Surrogate-model predictions

* half-Heusler YPtSb(100)/NaCl-type LiI(100) interface: ML-r2SCAN+rVV10 work of separation per unit area 0.47 J m-2
* Pu2C3-type Y2C3(110)/trigonal CaMg2N2(10-11) interface: ML-r2SCAN+rVV10 (remark: this method failed a lab check: work of separation) work of separation per unit area 1.53 J m-2
* body-centered cubic Na(100)/monoclinic HgCdO2(100) interface: ML-r2SCAN+rVV10 (remark: this method failed a lab check: work of separation) work of separation per unit area 1.15 J m-2
* C15 PrPt2(111)/hexagonal MoSe2(0001) interface: ML-r2SCAN+rVV10 (remark: this method failed a lab check: work of separation) work of separation per unit area 1.23 J m-2
* tetragonal Co2B(101)/body-centered cubic Li(110) interface: ML-r2SCAN+rVV10 work of separation per unit area 2.6 J m-2
* cubic CdTe(110)/cubic Ca3SnO(110) interface: ML-r2SCAN+rVV10 work of separation per unit area 1.37 J m-2
* P4/nmm PrSF(001) on I-4 Cu2ZnSnS4(100): ML-r2SCAN+rVV10 work of separation per unit area 0.45 J m-2
* Pm-3m ZrRh3(110) on Pm-3n V3Sb(110): ML-r2SCAN+rVV10 work of separation per unit area 6.19 J m-2
* face-centered cubic Al(111)/cubic TbHg(111) interface: ML-r2SCAN+rVV10 work of separation per unit area 2.1 J m-2
* face-centered cubic Pd(110)/body-centered cubic K(110) interface: ML-r2SCAN+rVV10 work of separation per unit area 1.5 J m-2
* cubic PbSe(110)/monoclinic SrBi2O4(100) interface: ML-r2SCAN+rVV10 work of separation per unit area 0.39 J m-2
* orthorhombic AlInN2(010) [wurtzite (10-10)]/TiO2(101) (I41/amd) interface: ML-r2SCAN+rVV10 work of separation per unit area 1.94 J m-2
* trigonal Ti6O(0001)/hexagonal MoC(11-20) interface: ML-r2SCAN+rVV10 work of separation per unit area 6.04 J m-2
* Fm-3m CaS(100) on F-43m BP(100): ML-r2SCAN+rVV10 work of separation per unit area 0.9 J m-2
* tetragonal Ta4N5(001)/tetragonal YB4(001) interface: ML-r2SCAN+rVV10 work of separation per unit area 2.82 J m-2
* hexagonal Pr(0001)/orthorhombic MgGeN2(100) interface: ML-r2SCAN+rVV10 (remark: this method failed a lab check: work of separation) work of separation per unit area 2.26 J m-2
* Pd(111) on top of ruthenium diboride-structured OsB2(110): ML-r2SCAN+rVV10 (remark: this method has passed no lab check, and failed one on pairs that react) interface separation energy 3.91 J m-2
* face-centered cubic Au(111)/hexagonal C(0001) interface: ML-r2SCAN+rVV10 work of separation per unit area 0.47 J m-2
* pyrochlore-type La2Zr2O7(110)/monoclinic Cu2SiSe3(010) interface: ML-r2SCAN+rVV10 work of separation per unit area 0.86 J m-2
* orthorhombic Si2N2O(110)/pyroxene-type BiGaO3(100) interface: ML-r2SCAN+rVV10 work of separation per unit area 2.49 J m-2
* I-42d ZnGeP2(101) on Fm-3m CdF2(110): ML-r2SCAN+rVV10 work of separation per unit area 1.04 J m-2
* Fd-3m Ge(110) on F-43m TiPtGe(100): ML-r2SCAN+rVV10 work of separation per unit area 2.32 J m-2
* Rh(111) on top of N-terminated antiperovskite-structured Ti3AlN(001): ML-r2SCAN+rVV10 (remark: this method has passed no lab check, and failed one on pairs that react) interface separation energy 4.5 J m-2
* orthorhombic Ru4Si3(010)/rhombohedral ZnSnF6(01-12) interface: ML-r2SCAN+rVV10 (remark: this method failed a lab check: work of separation) work of separation per unit area 0.62 J m-2